Machine-learning estimates, not calculations

- crystalline InGaZnO4, with Ga and Zn ordered in rows, Hf_Ga-Zr_Zn complex: surrogate HSE06 pair binding energy for a Fermi level at mid-gap -0.4 eV
- anatase TiO2, B_Ti-Nb_Ti pair: estimated HSE06 (remark: shallow levels aren't counted) E(+2/+1) − E_VBM 0.64 eV